Calculated results with some random noise added

approximate r2SCAN run on YF3 (Pnma), H migration by the interstitial mechanism, orthorhombic, charge +1 finished: migration barrier within the (0 1 0) plane = 0.7 eV
approximate r2SCAN run on zinc-blende SZn (#216), diffusion of interstitial Li, singly positive finished: migration barrier in all three dimensions = 0.79 eV
approximate HSE06 run on hexagonal La2O3 (#164), diffusion of interstitial W, doubly positive finished: migration barrier within the (0 0 1) plane = 1.71 eV
approximate HSE06 run on rhombohedral FOY (#166), diffusion of interstitial Na, singly positive finished: migration barrier within the (0 0 1) plane = 3.35 eV
approximate r2SCAN run on monoclinic HfO2 (#14), diffusion of interstitial Au, triply positive finished: migration barrier in all three dimensions = 3.34 eV
approximate HSE06 run on rhombohedral LiO3Ta (#161), V_O-mediated F_O diffusion, singly positive finished: migration energy along at least the [1 2 -1] direction = 2.17 eV
approximate HSE06 run on bulk 2H-S2W (#194), diffusion of interstitial Co, net charge 0, unpaired electrons: 1 finished: migration barrier within the (0 0 1) plane = 0.91 eV
approximate HSE06 run on rutile GeO2 (#136), V_O-mediated F_O diffusion, triply positive (remark: The guest and the vacancy have formal charges of one sign, so they may repel, and be kept together only by the definition) finished: migration energy along [0 0 1] = 1.52 eV
approximate r2SCAN run on bixbyite O3Sc2 (#206), diffusion of interstitial He, net charge 0 finished: migration barrier in all three dimensions = 1.08 eV
approximate r2SCAN run on ordered crystalline GaInO4Zn (#10), diffusion of interstitial Zr, net charge +4 (remark: In r2SCAN a form with the displaced host atom further from the guest, or the host further rearranged, lies up to 0.9 eV below the lowest compact form) finished: migration energy along [0 1 0] = 1.96 eV
approximate r2SCAN run on SiC (F-43m), Te migration by the vacancy mechanism, 3C, on Si's site, paired with a vacancy of Si, charge +1, unpaired electrons: 1 finished: migration barrier in all three dimensions = 6.04 eV
approximate r2SCAN run on Cu2O (Pn-3m), Sb migration by the interstitial mechanism, cuprite, charge +1 (remark: The lowest form's or the saddle's largest moves, in the smaller cell and then in HSE06, add up to over 0.8 Å, so HSE06's value is less sure; In HSE06, in the smaller cell, the end of a hop relaxed to below the form that HSE06's barrier counts from, so that barrier may be too low by about 0.2 eV) finished: migration barrier in all three dimensions = 0.48 eV
approximate r2SCAN run on wurtzite OZn (#186), diffusion of interstitial Mo, net charge +4, unpaired electrons: 2 (remark: In r2SCAN a form with the displaced host atom further from the guest, or the host further rearranged, lies up to 0.8 eV below the lowest compact form) finished: migration barrier within the (0 0 1) plane = 0.9 eV
approximate r2SCAN run on bixbyite In2O3 (#206), diffusion of interstitial Ta, net charge +5 (remark: In r2SCAN a form with the displaced host atom further from the guest, or the host further rearranged, lies up to 1.2 eV below the lowest compact form) finished: migration barrier in all three dimensions = 1.74 eV
approximate r2SCAN run on CaF2 (Fm-3m), Ge migration by the interstitial mechanism, fluorite-type, charge 0 finished: migration barrier in all three dimensions = 0.24 eV
approximate r2SCAN run on zinc-blende GaSb (#216), diffusion of interstitial Cu, singly positive finished: migration barrier in all three dimensions = 0.33 eV